Approximate values: calculated results with some random noise added.

The upper-bound estimate of the three-dimensional migration energy barrier for V_O-mediated F_O diffusion in Al2O3 (C2/m, No. 12, θ-phase, q=+3) (remark: The guest and the vacancy have formal charges of one sign, so they may repel, and be kept together only by the definition), according to approximate r²SCAN, is 3.43 eV.
The entry for Mg migration by the vacancy mechanism in Ta (Im-3m, bcc, on Ta's site, paired with a vacancy of Ta) records the approximate r²SCAN three-dimensional migration energy as about 1.18 eV.
With exchange and correlation described by approximate r²SCAN+rVV10 with HSE06 band edges, the conduction band step from Bi2Te2S to BN for monolayer BN stacked on monolayer Bi2Te2S is about 3.53 eV.
Result for interstitial Na diffusion in N2OSi2 (Cmc21, No. 36, orthorhombic, q=+1), approximate r²SCAN level, migration barrier Em in the [0 0 1] direction: 0.84 eV.
In this work, the valence band step from GaAs to Al0.8125Ga0.1875As0.875Sb0.125 for Al0.8125Ga0.1875As0.875Sb0.125/GaAs on GaAs(110) at the approximate HSE06 + spin-orbit coupling level is about 0.07 eV.
For the Gibbs energy of GB segregation of a solid solution of phosphorus in cobalt at a temperature of 400 K, approximate r²SCAN yields about -1.23 eV.
Here the conduction band step from MoSe2 to BiITe for monolayer BiITe stacked on monolayer MoSe2 is given by approximate r²SCAN+rVV10 with HSE06 band edges as about -0.97 eV.
Modelling a Σ9(221) grain boundary in Co with S in hole 1 with approximate r²SCAN, one finds that the GB segregation energy E_seg per defect is about -0.8 eV.
Note on monolayer ZrNCl stacked on monolayer Mo0.25W0.75Te2 (remark: unreliable, as it has next to no gap): conduction band step from Mo0.25W0.75Te2 to ZrNCl with approximate r²SCAN+rVV10 with HSE06 band edges is about -1.47 eV.
The conduction band step from SiH to HfS2 for HfS2 on SiH, according to approximate r²SCAN+rVV10 with HSE06 band edges, is -1.75 eV.
In approximate r²SCAN with hybrid band edges, the valence-edge offset (hole barrier) associated with amorphous Mg0.6Hf0.4O0.85N0.37 on SiGe (remark: a learned potential made the glass; this method failed its lab check) is 1.37 eV.
What does approximate HSE give for the metastable E_CBM - E(+/0) of the Mg_Al-V_Al associate in theta-Al2O3 (remark: the host may rearrange around Mg_Al–v_Al(+1); Mg_Al–v_Al can rearrange into a lower defect)? about 5.26 eV.
Using approximate r²SCAN, we find that the highest saddle-point energy for solute jumps for V_In-mediated Mg_In diffusion in In2O3 (Ia-3, No. 206, bixbyite, q=-4) (remark: The guest and the vacancy have formal charges of one sign, so they may repel, and be kept together only by the definition) is about 1.73 eV.
The approximate HSE06 + spin-orbit coupling result for the segregation energy with respect to a bulk site of Ga for Si in plane 1 (site 1, with 3 Ti and 3 Si as neighbours) at a contact of amorphous Ti0.50Si0.50 on Si, sample 11 is about -1.2 eV.
Approximate HSE predicts the three-dimensional migration energy for interstitial Ni diffusion in AlLaO3 (R-3c, No. 167, rhombohedral, q=+1, unpaired electrons: 1) to be 1.8 eV.
According to approximate r²SCAN, the activation energy of diffusion for Re migration by the vacancy mechanism in Ir (Fm-3m, fcc, on Ir's site, paired with a vacancy of Ir) equals about 4.49 eV.
In the approximate r²SCAN description of Pb_Ge or Pb_Si at the Si0.5Ge0.5/Si(110) interface (0.6 x 10^14 cm^-2) (remark: the alloy is an ordered stand-in), the E_seg (relative to bulk Si0.5Ge0.5) is about -0.01 eV.
Checked the approximate r²SCAN E(+/0) - E_VBM for the Mg_Ti-Y_Ti associate in anatase (O2Ti) (remark: the host may rearrange around Mg_Ti–Y_Ti(+1); a lower state of Mg_Ti–Y_Ti(+1) may be missing; the host may rearrange around Mg_Ti–Y_Ti(0)) and got about 0.47 eV.
